ML-r²SCAN predicts that the amorphous SiO₂–Al₃Sc interface (remark: a learned potential made the glass; this method failed a lab check) has an effective work function of 3.8 eV.
ML-r²SCAN predicts that PdW on amorphous ZrO2 (remark: a learned potential made the glass; this method failed a lab check) has an effective work function of 4.3 eV.
ML-r²SCAN gives the amorphous HfO₂–Mo₃Ni interface (remark: a learned potential made the glass; this method failed a lab check) an effective work function of 3.9 eV.
ML-r²SCAN predicts that the amorphous ZrO₂–TiY interface (remark: a learned potential made the glass; this method failed a lab check) has an effective work function of 3.6 eV.
ML-r²SCAN predicts that IrHf on amorphous HfO2 (remark: a learned potential made the glass; this method failed a lab check) has an effective work function of 3.7 eV.
ML-r²SCAN gives the amorphous HfSiO₄–crystalline VTi interface, with 7 interfacial O atoms per nm² (remark: a learned potential made the glass; this method failed a lab check) an effective work function of 4.1 eV.
ML-r²SCAN gives largely disordered AlHf on amorphous ZrO2 with 4.5 O/nm² between them (remark: a learned potential made the glass; this method failed a lab check) an effective work function of 3.6 eV.
ML-r²SCAN predicts that the amorphous ZrO₂–largely disordered NiTl interface, with 2 interfacial O atoms per nm² (remark: a learned potential made the glass; this method failed a lab check) has an effective work function of 4.3 eV.
ML-r²SCAN predicts that the amorphous ZrO₂–crystalline Be₃TaC₄ interface (remark: a learned potential made the glass; this method failed a lab check) has an effective work function of 3.9 eV.
ML-r²SCAN predicts that the amorphous SiO₂–Cr₃Zn interface (remark: a learned potential made the glass; this method failed a lab check) has an effective work function of 4.0 eV.
ML-r²SCAN predicts that the amorphous Al₂O₃–AuW interface (remark: a learned potential made the glass; this method failed a lab check) has an effective work function of 4.6 eV.
ML-r²SCAN predicts that the amorphous HfO₂–crystalline WCdC₂ interface (remark: a learned potential made the glass; this method failed a lab check) has an effective work function of 4.3 eV.
ML-r²SCAN predicts that Ag3Nb on amorphous SiO2 (remark: a learned potential made the glass; this method failed a lab check) has an effective work function of 3.9 eV.
ML-r²SCAN predicts that ReZr on amorphous HfO2 with 7 O/nm² between them (remark: a learned potential made the glass; this method failed a lab check) has an effective work function of 3.7 eV.
ML-r²SCAN predicts that the amorphous HfO₂–crystalline NbTaC₂ interface (remark: a learned potential made the glass; this method failed a lab check) has an effective work function of 4.0 eV.
ML-r²SCAN predicts that Ir3In on amorphous SiO2 (remark: a learned potential made the glass; this method failed a lab check) has an effective work function of 4.3 eV.
ML-r²SCAN predicts that the amorphous SiO₂–CuMo interface (remark: a learned potential made the glass; this method failed a lab check) has an effective work function of 4.0 eV.
ML-r²SCAN gives the amorphous Al₂O₃–largely disordered IrSc interface (remark: a learned potential made the glass; this method failed a lab check) an effective work function of 3.7 eV.
ML-r²SCAN gives Zr3Hf on amorphous ZrO2 (remark: a learned potential made the glass; this method failed a lab check) an effective work function of 3.7 eV.
ML-r²SCAN gives the amorphous HfO₂–La₃W interface (remark: a learned potential made the glass; this method failed a lab check) an effective work function of 3.3 eV.
ML-r²SCAN predicts that the amorphous SiO₂–crystalline Mo₃ScN₄ interface (remark: a learned potential made the glass; this method failed a lab check) has an effective work function of 3.6 eV.
ML-r²SCAN predicts that the amorphous Al₂O₃–crystalline Ti₃RuC₄ interface (remark: a learned potential made the glass; this method failed a lab check) has an effective work function of 4.5 eV.
ML-r²SCAN gives the amorphous Al₂O₃–crystalline Ta₃Zn interface (remark: a learned potential made the glass; this method failed a lab check) an effective work function of 3.9 eV.
ML-r²SCAN predicts that the amorphous ZrO₂–largely disordered MgSr interface (remark: a learned potential made the glass; this method failed a lab check) has an effective work function of 3.5 eV.
ML-r²SCAN predicts that the amorphous Al₂O₃–Pb₃Ni interface, with 4.5 interfacial O atoms per nm² (remark: a learned potential made the glass; this method failed a lab check) has an effective work function of 4.8 eV.
ML-r²SCAN gives the amorphous Al₂O₃–crystalline MoZrC₂ interface (remark: a learned potential made the glass; this method failed a lab check) an effective work function of 4.0 eV.
ML-r²SCAN predicts that Ru3Be on amorphous HfO2 (remark: a learned potential made the glass; this method failed a lab check) has an effective work function of 4.3 eV.
ML-r²SCAN predicts that the amorphous HfSiO₄–largely disordered PbTa interface, with 2 interfacial O atoms per nm² (remark: a learned potential made the glass; this method failed a lab check) has an effective work function of 4.4 eV.
ML-r²SCAN predicts that the amorphous SiO₂–TaTc interface (remark: a learned potential made the glass; this method failed a lab check) has an effective work function of 4.1 eV.
ML-r²SCAN gives the amorphous Al₂O₃–Mg₃Zr interface (remark: a learned potential made the glass; this method failed a lab check) an effective work function of 3.4 eV.
ML-r²SCAN gives the amorphous HfO₂–TiIr interface (remark: a learned potential made the glass; this method failed a lab check) an effective work function of 3.9 eV.
ML-r²SCAN predicts that the amorphous Al₂O₃–WSi₃ interface (remark: a learned potential made the glass; this method failed a lab check) has an effective work function of 4.2 eV.